Surrogate-model predictions

estimated DFT-HSE06 predicts that Ga on Si's site next to Pd on Si's site in diamond cubic Si (Fd-3m) (remark: shallow levels aren't counted) has a transition level ε(0/1−) measured down from the CBM of 0.36 eV. ML-estimated DFT-HSE06 gives Ba on Mg's site next to C on O's site in MgO (Fm-3m) (remark: shallow levels aren't counted) a transition level ε(4+/2+) measured down from the CBM of 4.87 eV.